Learned estimates of DFT results for possibly hypothetical materials.

[ML-r²SCAN+rVV10] amorphous Sb₃₈Te₃₅Mg₂₇ (remark: a learned potential made the glass): tensile modulus = 33.3 GPa
[ML-r²SCAN, quasi-harmonic to first order] Ca₃Ni₂Os₄ [P3m1, #156]: average linear CTE at 300 K (r2SCAN) = 8.6 ppm/°C
[ML-r²SCAN+rVV10 with HSE06 band edges] Pb (111) deposited on ZnGa₂O₄ (001): Schottky barrier Φ_n = 0.74 eV
[ML-r²SCAN+rVV10] InSe (0001) (P6̄m2)/As₂Te₃ (201) (remark: this method failed a lab check): work of separation per unit area = 0.20 J m⁻²
[ML-r²SCAN+rVV10] amorphous ZrO₂-SiO₂ (44 mol% SiO₂, balance ZrO₂) (remark: a learned potential made the glass): mass density = 4.01 g/cm^3
[ML-r²SCAN+rVV10 with HSE06 band edges] monolayer antimonene on Re(0001) (remark: this method failed a lab check): Schottky barrier Φ_n = 0.76 eV
[ML-r²SCAN+rVV10] Bi₃Zn₄Sb₄ [C2/m, #12], (601) surface: vacuum work function = 4.43 eV
[ML-r²SCAN+rVV10] K₃Rb₂Sn₆P₈Au₃ [P2/m, #10]: effective mass of holes = 0.55 m_e
[ML-r²SCAN] Y₈MnFe₇Si₁₆ [Ibam, #72]: compression modulus = 115 GPa
[ML-r²SCAN] PtSi gate on amorphous HfO₂, with 2 O/nm² at the interface (remark: a learned potential made the glass; this method failed a lab check): effective work function = 4.29 eV
[ML-r²SCAN+rVV10] amorphous Nb₀.₆₇Si₀.₃₃O₀.₉₃N₀.₉₃ (remark: a learned potential made the glass): energy of formation = -1.95 eV atom⁻¹
[ML-r²SCAN] crystalline TaAlC2 on amorphous HfO2 (remark: a learned potential made the glass): unrelaxed work of adhesion = 2.08 J m⁻²
[ML-r²SCAN] Sr₄N₂S [Cmcm, #63]: electronic part of the relative permittivity at the r²SCAN level = 5.94
[ML-r²SCAN+rVV10 with HSE06 band edges] Pd (111) deposited on SnS₂ (0001) (remark: this method failed a lab check): Schottky barrier Φ_n = 0.50 eV
[ML-r²SCAN] Ca₃Zn₇CuPt [P6₃/mmc, #194], (Zn_Cu + Cu_Zn) defect complex, charge: 0: energy cost of swapping two nearby atoms = 0.15 eV
[ML-r²SCAN] SnAsS [Pnma, #62] (remark: without LO-TO splitting): highest Γ-point phonon frequency = 321 cm^-1
[ML-r²SCAN] amorphous Al₂O₃-Y₂O₃-HfO₂ (34.7 mol% HfO₂ and 20.7 mol% Y₂O₃, balance Al₂O₃) (remark: a learned potential made the glass): DC dielectric constant = 13.4
[ML-r²SCAN+rVV10] Fm-3m BaTe(100) on F-43m InSb(110) (remark: this method failed a lab check): work of separation per unit area = 0.35 J m⁻²
[ML-r²SCAN+rVV10] Mg₃ZnTe₄ [P4̄3m, #215]: mean linear CTE at 300 K = 5.9 ppm/°C
[ML-r²SCAN+rVV10] Ir (111) deposited on OsO₂ (101) (remark: this method failed a lab check): interface separation energy = 2.48 J m⁻²
[ML-r²SCAN+rVV10] InGa3(BO3)4 [P21/c], neutral O vacancy, O-rich: ΔE_f = 5.71 eV
[ML-r²SCAN] amorphous In83Mg17 oxide (remark: a learned potential made the glass): DC dielectric constant = 15.2
[ML-r²SCAN] MgTiPdIr [F4̄3m, #216]: estimated band-gap energy = 0.00 eV
[ML-r²SCAN+rVV10] Fe₃Al (111)/As₂Te₃ (001) (remark: this method failed a lab check): work of separation per unit area = 2.95 J m⁻²
[ML-r²SCAN+rVV10 with HSE06 band edges] CuZn(110) on Sc2O3(110) (bixbyite structure): Schottky barrier Φ_n = 2.29 eV
[ML-r²SCAN] crystalline CoAlC2 on amorphous Al2O3 with 4.5 O/nm² between them (remark: a learned potential made the glass; this method failed a lab check): effective work function = 4.15 eV
[ML-HSE06] SrV₂O₂F₆ [P1, #1]: ε_∞ = 2.73
[ML-r²SCAN] Na₃LiZnTeO₆ [Cc, #9], at 300 kelvin: isotope-pure lattice thermal conductivity (LTC) = 2.39 W/m·K
[ML-RPBE] CuZnZr₄N₃ [Cm, #8], (010) surface: E_ads of CO (RPBE) = -1.71 eV
[ML-r²SCAN] Y₃P₃Ir₂Rh [I4̄m2, #119] (remark: without LO-TO splitting): highest Γ-point phonon frequency = 373 cm^-1
[ML-r²SCAN] Sc₆Al [R3̄m, #166], (101̄7) surface: vacuum work function = 3.46 eV
[ML-r²SCAN] La₄Eu₂TeS₇ [P2₁/c, #14]: CBM effective mass = 0.72 m_e